These calculated values have been blurred a little, so none is exact.

Question: For a vertical BN/TeO$_2$ heterostructure of monolayers, what is the conduction band offset (BN relative to TeO$_2$) in approximate r2SCAN+rVV10 with HSE06 band edges? Answer: about 1.80 eV.
Checked the approximate r2SCAN+rVV10 with HSE06 band edges conduction band offset (MgPSe$_3$ relative to GaTe) for a vertical MgPSe$_3$/GaTe heterostructure of monolayers and got -0.7 eV.
The value we adopt for the approximate r2SCAN+rVV10 with HSE06 band edges conduction band offset (Mo$_{0.5}$W$_{0.5}$Se$_2$ relative to PtSSe) of a vertical Mo$_{0.5}$W$_{0.5}$Se$_2$/PtSSe heterostructure of monolayers is about 0.36 eV.
If approximate r2SCAN+rVV10 with HSE06 band edges is used for a vertical CdBr$_2$/Mo$_{0.75}$W$_{0.25}$Se$_2$ heterostructure of monolayers, the resulting conduction band offset (CdBr$_2$ relative to Mo$_{0.75}$W$_{0.25}$Se$_2$) is 0.14 eV.
